Wherever a method is named below, the value is a machine-learned estimate of what it would give, not a calculation or measurement. Some random noise has been added.

The binding energy (drop in energy from two distant neutral defects to one neutral pair) for a single Ge atom replacing Si and an extra Sc atom between lattice sites on neighbouring sites in 3C-SiC, according to ML-HSE06, is 1.2 eV.
For the binding energy (cost of moving the two defects far apart, all species neutral) for SiGe, ordered as zinc blende (the real alloy is random) with one Cd atom in place of a host Ge atom sitting right next to C at a site normally held by Ge, the ML-HSE06 value is 0.47 eV.
For the Pt_i defect located at the Ge(110)/NiSi (MnP type) boundary (remark: an idealized interface), the minimum segregation energy (interface minus semiconductor interior, at the most favourable site) at the ML-r2SCAN level of theory is about -2.0 eV.
For the pair binding energy (energy of the isolated neutral defects minus that of the neutral pair) for SiGe, ordered as zinc blende (the real alloy is random) with one N atom in an interstitial position sitting right next to the Re_Si substitutional defect, the ML-HSE06 value is 1.37 eV.
With exchange and correlation described by ML-r2SCAN+rVV10, the work of adhesion (energy per area to part the interface into relaxed surfaces, leaving the impurity where the energy is lower) for the interface between Na(110) and fluorite-type SrF2(111) containing Mg at a coverage of 0.67 ML (remark: this method failed a lab check: a work of adhesion's change between two substrates) is about 0.4 J/m².
The ML-HSE06 result for the binding energy (neutral pair relative to its separate neutral parts, positive if bound) of As occupying one Ge site as a nearest neighbour of one Bi atom in place of a host Ge atom in Ge (Fd-3m) is about 0.7 eV.
If you need the pair binding strength (energy by which the neutral pair lies below its separate neutral constituents) for an extra O atom between lattice sites adjacent to a single Al interstitial in zinc-blende ZnSe, ML-HSE06 gives 4.2 eV.
Property: binding energy (energy released when two neutral defects form a neutral pair); system: the first-neighbour pair formed by the Nb interstitial and a single Ba atom replacing Al in α-Al2O3; ML-HSE06 value: 6.7 eV.
The complex binding energy (sum of the two neutral formation energies minus that of the neutral pair) for Ca occupying one Ga site adjacent to Cu occupying one Ga site in GaN (P63mc), according to ML-HSE06, is 0.56 eV.
Evaluating the neutral-pair binding energy for the nearest-neighbour configuration of an extra Fe atom on the monolayer and an extra Mo atom on the monolayer in monolayer MoSe2 with ML-HSE06 gives 2.0 eV.
ML-HSE06 neutral complex binding energy for BAs with substitutional O on the As site sitting right next to the La_B substitutional defect: 3.8 eV.
The interface segregation energy (lowest-energy interface site minus semiconductor bulk site) for In substituting for Si at an interface site in the W/Si(111) stack (remark: an idealized interface), according to ML-r2SCAN, is about -1.10 eV.
The entry for the Bi-on-Si substitution as a nearest neighbour of a single Cu interstitial in silicon records the ML-HSE06 binding energy (drop in energy from two distant neutral defects to one neutral pair) as -0.4 eV.
Evaluating the interfacial segregation energy (energy at the preferred interface site, taking the semiconductor interior as zero) for a single C interstitial at the interface that SiGe(001) forms with NiSi2 (fluorite type) (remark: an idealized interface) with ML-r2SCAN gives -1.17 eV.
Based on ML-r2SCAN, the interfacial work of separation for the Ru(0001)/litharge-type PbO(001) stack with O at a dose of 5.3e14 cm^-2 between the layers (remark: not checked against measurements) is estimated at 0.4 J/m².
Within the ML-r2SCAN+rVV10 approximation, the relaxed work of adhesion for Au(001)/delafossite-type PtCoO2(01-12) with P at 0.70 monolayer coverage between film and substrate (remark: this method has passed no lab check, and failed one on pairs that react) takes the value about 1.62 J/m².
